# A fitted model's guesses for possibly hypothetical materials (not first-principles results)

crystal, space group, case, method, energy to exchange two nearby atoms [eV]
Sr4GaSbO8, Cmmm, "Ga and Sb on each other's sites, charge: 0", ML-r2SCAN, 0.6
gallium(II) sulfide (GaS), R3m, "(S_Ga + Ga_S) defect complex, charge: 0", ML-r2SCAN+rVV10, 5.3
Sr₂As₂W₃, P4mm, "(Sr_W + W_Sr) defect complex, charge: 0", ML-r2SCAN+rVV10, 4.8
HfZrGe2, P6mm, "Ge and Zr on each other's sites, charge: 0", ML-r2SCAN, 5.0